Approximate values: calculated results with some random noise added.

Based on approximate DFT (r2SCAN), the impurity segregation energy (interface minus bulk AlAs) for Fe substituting for Al or Ga at the AlAs/GaAs(001) interface (at a coverage of 1.56 × 10¹⁴ atoms cm⁻²) is estimated at 0.00 eV.
The approximate hybrid DFT (HSE06) prediction for the binding energy E$_b$ (positive if bound) for neutral pair from neutral constituents of B on Al's site next to Ge on Al's site in wurtzite AlN (P63mc) is 0.1 eV.
The approximate r2SCAN+rVV10 with HSE06 band edges value of the n-type Schottky barrier height for orthorhombic Ni$_2$Si (001)/monoclinic As$_2$Se$_3$ (010) (remark: this method failed a lab check: a barrier's change between two metals on one substrate) is about 1.0 eV.
As for orthorhombic BaTiO$_3$ (100) deposited on tetragonal Cu$_2$ZnGeSe$_4$ (001), the CBO (film − the substrate) with approximate r2SCAN+rVV10 with HSE06 band edges comes out at 1.2 eV.
For the upper-bound estimate of the (0 0 1) in-plane migration energy barrier for Ge migration by the vacancy mechanism in NiSi (Pnma, orthorhombic, on Ni's site, paired with a vacancy of Ni), the approximate DFT (r2SCAN) value is 2.68 eV.
Estimated 3D migration energy barrier E$_m$ for F migration by the vacancy mechanism in TiN (Fm-3m, rock-salt, on N's site, paired with a vacancy of N) (approximate DFT (r2SCAN)): about 2.78 eV.
The CBO (top layer − the bottom layer) that approximate r2SCAN+rVV10 with HSE06 band edges assigns to 1L-PtSeS/1L-PtSe$_2$ is about -0.10 eV.
With approximate DFT (r2SCAN), the E$_{rel}$ (lowest found at r = 4.75 Å, q = 0, zero at the nearest pair) for F on O's site next to Y on Zr's site in HfZrO4 (Pc, an ordered alloy) is about 0.25 eV.
Using approximate r2SCAN+rVV10, we find that the energy per unit area to separate the interface into unrelaxed slabs for monolayer PbI2 on Y(0001) (remark: the sheet didn't stay whole) is 3.27 J m⁻².
[approximate hybrid DFT (HSE06)] The binding energy E$_b$ (positive if bound) for Li$_{Ga}$′′ + P$_{N}^{×}$ -> (Li$_{Ga}$-P$_{N}$)′′ for Li on Ga's site next to P on N's site in wurtzite GaN (P63mc) (remark: Li_Ga–P_N can rearrange into a lower defect) is 0.22 eV.
The approximate hybrid DFT (HSE06) ΔE$_m$ ([0 0 1] direction) for P migration by the interstitial mechanism in Si2N2O (Cmc21, orthorhombic, charge -1) is 1.39 eV.
Approximate r2SCAN+rVV10 with HSE06 band edges puts the VBO (film − the substrate) for Fm-3m SnF3(110) on P3121 Te(10-10) at -3.06 eV.
In the case of a defect pair of C incorporated on the N sublattice and Mg incorporated on the Ga sublattice (C$_{N}$–Mg$_{Ga}$) in α-GaN, the metastable transition level ε(0/-) measured from the VBM from approximate DFT (r2SCAN) is about -0.20 eV.
The approximate DFT (r2SCAN) highest TS energy among impurity hops for the Pt–vacancy pair moving on the Ti sublattice in rock-salt TiC (Fm$\bar{3}$m, cubic) (remark: The search reached its limit of time before it had tried every likely hop, so a lower path is likelier than usual; In r2SCAN the search met a form with two or more host atoms on other elements' sites, 3.2 eV under the path's top; The C atoms round a vacancy of Ti can bond to each other in many ways, of which a search meets only some) is about 2.7 eV.
For a system consisting of N on O's site next to a vacancy of Sc in cubic Sc2O3 (Ia-3), the approximate hybrid DFT (HSE06) metastable transition level ε(0/-) measured down from the CBM is about 2.1 eV.
For tetragonal Mn$_2$Au (001)/orthorhombic OsSb$_2$ (101) (remark: this method failed a lab check: a barrier's change between two metals on one substrate), we find the approximate r2SCAN+rVV10 with HSE06 band edges p-type Schottky barrier height to be 0.08 eV.
Approximate hybrid DFT (HSE06) puts the binding energy E$_b$ (positive if bound) for Y$_{Ca}^{•}$ + F$_{i}^{×}$ -> (Y$_{Ca}$-F$_{i}$)$^{•}$ for a defect pair of Y incorporated on the Ca sublattice and a F interstitial (Y$_{Ca}$–F$_{i}$) in fluorite CaF$_2$ at about -0.19 eV.
